Estimated by a model fitted to DFT

{"formula": "Si2N2O", "sg": "Cmc21", "case": "Be on Si's site next to interstitial Cl", "xc": "ML-predicted HSE06", "binding energy (positive if they attract) (Be_Si(-2) + Cl_i(-1) → Be_Si–Cl_i(-3)) [eV]": -0.67}